| crystal | space group | case | theory | remark | result |
|---|---|---|---|---|---|
| HfV2Fe2CoNi8 | R-3m | - | ML-r²SCAN+rVV10 | - | bulk modulus B0 207 GPa |
| NiZr/amorphous Al2O3 interface, with 2 interfacial O atoms per nm² | - | - | ML-r2SCAN | a learned potential made the glass; this method failed a lab check | EWF 3.75 eV |
| ordered Ba0.5Sr0.5Al2O4 | P2_1 | - | ML-r2SCAN | - | bulk modulus B0 92 GPa |
| Si7N | P-43m | (110) slab | ML-r2SCAN | - | workfunction 4.80 eV |